compound; symmetry; case; functional; result
SrIrSi; P-62m, No. 189; -; ML-r²SCAN; Im ε_inter at ħω = 1 eV 21.7
KNdS2; R-3m, No. 166; -; ML-r²SCAN+rVV10; energy of zero-point lattice vibrations 30.7 meV per atom
MgSbS2I; C2/m, No. 12; -; ML-r²SCAN+rVV10 shifted to the HSE06 gap; n(0) 2.70
Mn4CdAlN2; P-6m2; -; ML-r²SCAN; maximum spin moment within an atomic sphere 3.21 μ_B
La2TiO5; Cmc21; -; ML-r²SCAN; predicted slope of the minimum direct gap vs. ln(V/V0) -0.03 eV
La5Zn2Mn3; I213, No. 199; -; ML-r²SCAN; stiffness coefficient c44 18.6 GPa
AgAs15; P-1, No. 2; 300 K; ML-r²SCAN; phonon thermal conductivity 1.63 W/(m K)
Ca4Ni3Ge16MoAu8; Cm, No. 8; -; ML-r²SCAN; E_coh per atom 3.92 eV/atom